Zr<sub>4</sub>Ag<sub>3</sub>Mn in R-3m, #166 was studied in ML-r2SCAN meta-GGA, where its plasma frequency equals 3.19 eV.
Within ML-r2SCAN meta-GGA, YPt<sub>4</sub>CuBe<sub>2</sub> in Aem2, #39 is found to have a plasma frequency of 4.70 eV.